Approximate values: calculated results with some random noise added.

System: the Si0.5Ge0.5/Si(110) heterojunction with Cu incorporated interstitially at the interface (at a coverage of 1.19 × 10¹⁴ atoms cm⁻²) (remark: the alloy is an ordered stand-in); functional: approximate HSE; partition energy (inside Si0.5Ge0.5 less inside Si): about 0.26 eV.
For the partition energy (inside In0.5Al0.5P less inside In0.5Ga0.5P) for Cu as an interstitial at the interface of In0.5Al0.5P on In0.5Ga0.5P(001) (1.55×10¹⁴ per cm²), the approximate HSE value is -0.15 eV.
Turning to C_As at the In0.5Al0.5As/In0.5Ga0.5As(001) interface (at a coverage of 1.44 × 10¹⁴ atoms cm⁻²), the approximate HSE partition energy (inside In0.5Al0.5As less inside In0.5Ga0.5As) amounts to about -0.25 eV.
System: a substitutional Se impurity (Ge or Si site) at the Si0.5Ge0.5-on-Si(001) interface (at a coverage of 1.69 × 10¹⁴ atoms cm⁻²) (remark: the alloy is an ordered stand-in); functional: approximate HSE; partition energy (inside Si0.5Ge0.5 less inside Si): about 0.06 eV.
Evaluating the partition energy (inside Si less inside Si0.75Ge0.25) for interstitial F at the Si/Si0.75Ge0.25(001) interface (at a coverage of 1.66 × 10¹⁴ atoms cm⁻²) (remark: the alloy is an ordered stand-in) with approximate HSE gives -0.02 eV.
For reference, the approximate HSE partition energy (inside Al0.25Ga0.75N less inside GaN) for Te_N at the Al0.25Ga0.75N/GaN(0001) interface (at a coverage of 2.85 × 10¹⁴ atoms cm⁻²) is about 0.29 eV.
For In substituting for Al or Ga at the Al0.5Ga0.5As/GaAs(001) interface (at a coverage of 1.56 × 10¹⁴ atoms cm⁻²), the approximate r²SCAN partition energy (inside Al0.5Ga0.5As less inside GaAs) is 0.0 eV.
Evaluating the partition energy (inside In0.5Ga0.5P less inside GaAs) for B substituting for Ga or In at the In0.5Ga0.5P/GaAs(001) interface (at a coverage of 1.56 × 10¹⁴ atoms cm⁻²) with approximate HSE gives about -0.1 eV.
The approximate r²SCAN partition energy (inside Si0.5Ge0.5 less inside Si) for a substitutional Pb impurity (Ge or Si site) at the Si0.5Ge0.5-on-Si(110) interface (at a coverage of 1.19 × 10¹⁴ atoms cm⁻²) (remark: the alloy is an ordered stand-in) is about -0.1 eV.
Modelling Mg in place of Al or Ga at the interface of Al0.5Ga0.5As on GaAs(001) (1.56×10¹⁴ per cm²) with approximate HSE, one finds that the partition energy (inside Al0.5Ga0.5As less inside GaAs) is about 0.13 eV.
For Si in place of Al or Ga at the interface of AlAs on GaAs(001) (1.56×10¹⁴ per cm²), approximate r²SCAN gives the partition energy (inside AlAs less inside GaAs) as 0.01 eV.
